# Neural-network predictions for known or invented materials (not calculations)

formula; symmetry; functional; resistivity ρ at 300 K [μΩ cm]
YNiSi; Pnma; ML-r2SCAN; 45
Ba6PtAu2Zn; R3; ML-r2SCAN; 100
YRu2Si2; I4/mmm; ML-r2SCAN; 15
Ca14Ta5Zn7FeAg7; Amm2; ML-r2SCAN; 96
BaGaIrNi; R3m; ML-r2SCAN; 27
CaP3Pd; I4mm; ML-r2SCAN; 42
Ba3Ga4Ir4; I-43m; ML-PBEsol with spin–orbit coupling; 100
BIr6S2Ti6; R-3m; ML-r2SCAN; 113